Estimated by a model fitted to DFT

With surrogate HSE06, we obtain for Fe_i–Li_Ga in monoclinic Ga2O3 (remark: shallow levels aren't counted) an E_c − ε(+/0) of 3.06 eV.
With ML-HSE06, we obtain for F_i–Cd_Zr in monoclinic O2Zr (space group P21/c) (remark: shallow levels aren't counted) an E_c − ε(-/3-) of 3.27 eV.